Estimated by a model fitted to DFT

Pm-3m Ni3Si(111) on I4/mcm W5Si3(110) | ML-predicted r²SCAN+rVV10 | separation work: 4.39 J m⁻²
film of P6<sub>3</sub>/mmc CrSb (10-10) on P-3m1 La<sub>2</sub>O<sub>2</sub>Se (01-11) | ML-predicted r²SCAN+rVV10 (remark: this method failed a lab check: work of separation) | separation work: 0.56 J m⁻²
P6/mmm TaB2(10-12) on Fm-3m Xe(110) | ML-predicted r²SCAN+rVV10 (remark: this method failed a lab check: work of separation) | separation work: 0.33 J m⁻²
film of Pm-3m TiRu (111) on Cmcm ZrSi<sub>2</sub> (021) | ML-predicted r²SCAN+rVV10 | separation work: 4.6 J m⁻²
film of P6<sub>3</sub>/mmc Nb<sub>2</sub>GaC (10-10) on F-43m ZnS (110) | ML-predicted r²SCAN+rVV10 (remark: this method failed a lab check: work of separation) | separation work: 0.77 J m⁻²
Re (0001)/NbO (110) interface | ML-predicted r²SCAN+rVV10 (remark: this method has passed no lab check, and failed one on pairs that react) | ideal work of separation (W<sub>sep</sub>): 3.58 J m⁻²
film of Pmmn Cu<sub>3</sub>Al (001) on Pm-3m YPt<sub>3</sub> (100) | ML-predicted r²SCAN+rVV10 | separation work: 3.9 J m⁻²
film of P4<sub>1</sub>2<sub>1</sub>2 Ti<sub>5</sub>Si<sub>4</sub> (101) on Pm-3m ZrRu (110) | ML-predicted r²SCAN+rVV10 | separation work: 3.7 J m⁻²
film of Pnma ZrPtGe (001) on I4<sub>1</sub>/amd TiO<sub>2</sub> (101) | ML-predicted r²SCAN+rVV10 (remark: this method failed a lab check: work of separation) | separation work: 1.12 J m⁻²
film of Pmmn TaNi<sub>3</sub> (010) on I-4 Ni<sub>3</sub>P (110) | ML-predicted r²SCAN+rVV10 | separation work: 4.34 J m⁻²
I4/mmm Sr2TiO4(001) on P4/nmm Bi2OS2(001) | ML-predicted r²SCAN+rVV10 | separation work: 0.8 J m⁻²
CuZn (110)/WO<sub>2</sub> (100) interface | ML-predicted r²SCAN+rVV10 (remark: this method has passed no lab check, and failed one on pairs that react) | ideal work of separation (W<sub>sep</sub>): 1.39 J m⁻²
Pm-3m Sr3SnO(100) on P6/mmm NbAu2(11-20) | ML-predicted r²SCAN+rVV10 | separation work: 2.04 J m⁻²
film of R3m BaTiO<sub>3</sub> (11-20) on F-43m BeTe (110) | ML-predicted r²SCAN+rVV10 | separation work: 1.49 J m⁻²
Fm-3m HfN(100) on Pa-3 MgSe2(110) | ML-predicted r²SCAN+rVV10 (remark: this method failed a lab check: work of separation) | separation work: 2.11 J m⁻²
Li (110)/Na<sub>2</sub>O (110) interface | ML-predicted r²SCAN+rVV10 (remark: this method failed a lab check: a work of adhesion's change between two substrates) | ideal work of separation (W<sub>sep</sub>): 1.04 J m⁻²